Estimates, from a fitted model

For each compound: ML-estimated linear thermal expansion coefficient [10⁻⁶ K⁻¹]; ML-estimated total thermal conductivity [W/(m K)]; ML-estimated enthalpy of formation [eV/atom]; ML-estimated nanoindentation hardness [HV]
SeTe2 26 1.53 -0.03 93
Cr13.8C32.2O32 9 7.2 -0.9 615
N2PtSr2 16 3.70 -0.75 548
BaCo2F6 16 1.99 -3.0 282
Na0.98Co0.4Fe0.6O2 10 6.4 -1.7 631
Ca4O5Sr 13 8.1 -3.2 618
Sr3La2Ti2Co2O13 10 2.26 -3.0 892
Hf3N2O12Tl2 13 1.47 -2.1 352
Lu1.99Yb0.01O3 7.8 10.1 -3.9 1224
Ni0.22Zn0.78O 12 8.0 -1.7 522
BaBr3Rb 36 0.74 -2.4 25.4